Approximate values from a learned model for materials that may not exist (not calculations):

When monolayer zirconium trisulfide supported on ruthenium(10-10) is calculated with ML-r2SCAN+rVV10, the unrelaxed separation energy per unit area is 4.43 J/m².

When monolayer hafnium diselenide supported on nickel(111) is calculated with ML-r2SCAN+rVV10, the unrelaxed separation energy per unit area is 1.13 J/m².

When monolayer bismuth oxyiodide supported on gold(111) is calculated with ML-r2SCAN+rVV10, the unrelaxed separation energy per unit area is 0.43 J/m².

We ran ML-r2SCAN+rVV10 on monolayer gallium selenide supported on PtTe and found that its unrelaxed separation energy per unit area is 0.28 J/m².

When monolayer gallium telluride supported on palladium ditelluride is calculated with ML-r2SCAN+rVV10, the unrelaxed separation energy per unit area is 0.26 J/m².

We ran ML-r2SCAN+rVV10 on monolayer gallium selenide supported on vanadium ditelluride and found that its unrelaxed separation energy per unit area is 0.25 J/m².

We ran ML-r2SCAN+rVV10 on monolayer hafnium disulfide supported on tantalum(110) and found that its unrelaxed separation energy per unit area is 2.54 J/m².

We ran ML-r2SCAN+rVV10 on monolayer α-In2Se3 (octahedral In down) on W(110) and found that its unrelaxed separation energy per unit area is 5.17 J/m².

When monolayer zirconium nitride chloride supported on palladium(100) is calculated with ML-r2SCAN+rVV10, the unrelaxed separation energy per unit area is 0.57 J/m².

When monolayer antimony telluride supported on cobalt disilicide (111) is calculated with ML-r2SCAN+rVV10, the unrelaxed separation energy per unit area is 0.66 J/m².

When monolayer platinum diselenide supported on silver(100) is calculated with ML-r2SCAN+rVV10, the unrelaxed separation energy per unit area is 0.91 J/m².

We ran ML-r2SCAN+rVV10 on monolayer zirconium diselenide supported on vanadium(110) and found that its unrelaxed separation energy per unit area is 2.51 J/m².

We ran ML-r2SCAN+rVV10 on monolayer antimonene on TiC(100) and found that its unrelaxed separation energy per unit area is 0.60 J/m².

When monolayer tin selenide supported on yttrium(0001) is calculated with ML-r2SCAN+rVV10, the unrelaxed separation energy per unit area is 3.91 J/m².

When monolayer bismuth oxybromide supported on tin(101) is calculated with ML-r2SCAN+rVV10, the unrelaxed separation energy per unit area is 0.26 J/m².

We ran ML-r2SCAN+rVV10 on monolayer platinum diselenide supported on rhodium(111) and found that its unrelaxed separation energy per unit area is 1.84 J/m².

When monolayer bismuth oxychloride supported on chromium(110) is calculated with ML-r2SCAN+rVV10, the unrelaxed separation energy per unit area is 1.52 J/m².

When monolayer bismuth oxyiodide supported on cobalt disilicide (110) is calculated with ML-r2SCAN+rVV10, the unrelaxed separation energy per unit area is 0.32 J/m².

When monolayer tin selenide supported on cadmium(0001) is calculated with ML-r2SCAN+rVV10, the unrelaxed separation energy per unit area is 0.56 J/m².

We ran ML-r2SCAN+rVV10 on monolayer molybdenum diselenide supported on nickel disilicide (111) and found that its unrelaxed separation energy per unit area is 0.39 J/m².

We ran ML-r2SCAN+rVV10 on monolayer MoS2 on HfN(100) and found that its unrelaxed separation energy per unit area is 1.52 J/m².

When monolayer gallium selenide supported on dicalcium nitride is calculated with ML-r2SCAN+rVV10, the unrelaxed separation energy per unit area is 1.47 J/m².

When monolayer germanium selenide supported on titanium diselenide is calculated with ML-r2SCAN+rVV10, the unrelaxed separation energy per unit area is 0.34 J/m².

We ran ML-r2SCAN+rVV10 on monolayer h-BN supported on titanium disulfide and found that its unrelaxed separation energy per unit area is 0.27 J/m².